These calculated values have been blurred a little, so none is exact

| formula | space group | case | functional | remark | result |
|---|---|---|---|---|---|
| 4H-SiC | - | O interstitial beside an Al atom occupying a Si site | approximate HSE06 | - | binding energy (positive if they attract) (Al_Si(-1) + O_i(+1) → Al_Si–O_i(0)) 1.4 eV |
| theta-Al2O3 | - | Ga_Al-Mg_Al pair | approximate HSE06 | - | defect-pair binding energy for Ga_Al(0) + Mg_Al(0) → Ga_Al–Mg_Al(0) -0.62 eV |
| monoclinic HfO2 | P21/c | sulfur substituting for oxygen paired with strontium on the hafnium site | approximate HSE06 | - | energy of the +2/0 transition above the valence band top 1.94 eV |
| ZnTe | F-43m | nearest-neighbor pair of a tellurium vacancy and chlorine on the tellurium site | approximate HSE06 | v_Te can rearrange into a lower defect | binding energy of the complex formed via Cl_Te(+1) + v_Te(+2) → Cl_Te–v_Te(+3) -0.38 eV |
| bixbyite In2O3 | - | first-neighbour pair formed by the C_O substitutional defect and one Zn atom in place of a host In atom | approximate HSE06 | C_O–Zn_In(+5) may not be converged; C_O(+6) may not be converged; the host may rearrange around Zn_In(+1) | binding energy (positive if they attract) (Fermi level at the host's own trapped hole's level) 2.44 eV |
| rutile GeO2 | - | one Ga atom in place of a host Ge atom adjacent to one Si atom in place of a host Ge atom | approximate HSE06 | - | binding energy (positive if they attract) (Ga_Ge(0) + Si_Ge(0) → Ga_Ge–Si_Ge(0)) 0.46 eV |
| β-Ga2O3 | - | C on the O sublattice and Fe occupying one Ga site side by side | approximate HSE06 | - | binding energy (positive if they attract) (between neutral defects) -0.77 eV |
| zincite (ZnO) | - | O vacancy beside substitutional N on the O sublattice | approximate HSE06 | the host may rearrange around N_O(+3) | binding energy when E_F lies at the valence band's top -0.87 eV |